crystal & space group & case & method & remark & result \\
\hline
GaFe(10$\bar{1}$1) surface & P6/mmm & - & ML-r²SCAN & - & surface formation energy 1.69 J/m2 \\
MgCdGa$_5$As$_9$Pb$_2$ & P6$_3$mc & - & ML-r²SCAN & - & formation energy per atom -0.28 eV/atom \\
Rb4Cu2RuPbO7 & I41/amd & (001) surface, from the bulk band edges & ML-r²SCAN & - & valence band maximum below the vacuum level 2.33 eV \\
ZrS$_2$(0001) (P$\bar{3}$m1)/Mg$_3$Nb$_6$O$_{11}$(0001) (P$\bar{3}$m1) & - & - & ML-r2SCAN+rVV10 & this method failed a lab check & work per unit area to separate the interface into two free surfaces 1.20 J/m2 \\